Estimated by a model fitted to DFT

[surrogate r²SCAN+rVV10] P6₃/mmc Zn(0001) on top of P4/nmm LaCuOSe(101) (remark: this method failed a lab check: work of separation): work of separation = 0.8 J/m²